# Values estimated by a neural network for materials that may not exist (not calculations)

crystal & method & remark & work of separation [J/m²] \\
\hline
Cu(111) coating on FeSi-type RhSi(001) & ML-r²SCAN+rVV10 & this method failed a lab check & 2.93 \\
RuAl(110) coating on VSi-terminated A15-type V$_{3}$Si(001) & ML-r²SCAN+rVV10 & this method failed a lab check & 4.56 \\
Ag(001) on LaPO4(010) (monazite structure) & ML-r²SCAN+rVV10 & this method failed a lab check & 0.51 \\
Sn(100) coating on olivine-type BeAl$_{2}$O$_{4}$(101) & ML-r²SCAN+rVV10 & this method failed a lab check & 0.63 \\
Fe(110) coating on anti-anatase-type Mo$_{2}$N(100) & ML-r²SCAN+rVV10 & this method failed a lab check & 3.97 \\
Pb(001) coating on GeO$_{2}$(0001) (quartz type) & ML-r²SCAN+rVV10 & this method failed a lab check & 0.29 \\
Tl(0001) on NaTaO3(001) (orthorhombic perovskite structure) & ML-r²SCAN+rVV10 & this method failed a lab check & 0.42 \\
Pd(001) coating on M′-fergusonite-type YTaO$_{4}$(−111) & ML-r²SCAN+rVV10 & this method failed a lab check & 1.12 \\
Pd(001) coating on MnP-type NiGe(210) & ML-r²SCAN+rVV10 & this method failed a lab check & 3.40 \\
CuZn(110) on KCl(110) (rock salt structure) & ML-r²SCAN+rVV10 & this method failed a lab check & 0.35 \\
Rh(111) coating on delafossite-type PtCoO$_{2}$(11−20) & ML-r²SCAN+rVV10 & this method failed a lab check & 2.82 \\
Ni(001) coating on Al-terminated 211 MAX-type Ti$_{2}$AlC(0001) & ML-r²SCAN+rVV10 & this method failed a lab check & 4.58 \\
Pt(001) on Mo2C(101) (ζ-Fe2N structure) & ML-r²SCAN+rVV10 & this method failed a lab check & 4.55 \\
Al(001) coating on zircon-type ScPO$_{4}$(100) & ML-r²SCAN+rVV10 & this method failed a lab check & 0.53 \\
Rh(001) coating on Fe2P-type Pd$_{2}$Si(0001) & ML-r²SCAN+rVV10 & this method failed a lab check & 3.95 \\
Ni(001) coating on fluorite-type CaF$_{2}$(111) & ML-r²SCAN+rVV10 & this method failed a lab check & 0.60 \\